rhombohedral Ge4P3(0001) in R-3m, #166
functional: ML-r²SCAN
electron work function: 4.89 eV

laitakarite (Bi4Se2S), (11-23) face
functional: ML-r²SCAN
electron work function: 4.15 eV

tetragonal La2ScIn(001) in I4/mmm, #139
functional: ML-r²SCAN
electron work function: 2.83 eV

orthorhombic RhCuAl2(221) in Cmme, #67
functional: ML-r2SCAN+rVV10
electron work function: 4.76 eV

cubic Cu2MoTc(211) in Fm-3m, #225
functional: ML-PBEsol
electron work function: 4.58 eV

cubic Ti3TaC3(110) in Pm-3m, #221
functional: ML-PBEsol
electron work function: 3.49 eV

Cr3Co3B8 in Pmm2, (021) surface
functional: ML-r²SCAN
electron work function: 4.92 eV

monoclinic Bi3Se4(001) in C2/m, #12
functional: ML-r2SCAN+rVV10
electron work function: 4.47 eV